# Properties predicted by machine learning

ML-r2SCAN meta-GGA predicts that amorphous Hf59Ge31La10 oxide (remark: a learned potential made the glass) has a static dielectric constant of 15.5. ML-HSE06 hybrid DFT gives Na3BO3 [#14] a predicted band gap of 4.86 eV. ML-r²SCAN+rVV10 with HSE06 band edges predicts that YCu5(0001) [P6/mmm] on La2Sn2O7(100) [Fd-3m] (remark: this method failed a lab check) has an electron barrier of 0.60 eV. ML-r2SCAN meta-GGA gives KRb4BaZn2Cl11 [#2] a predicted band gap of 5.19 eV.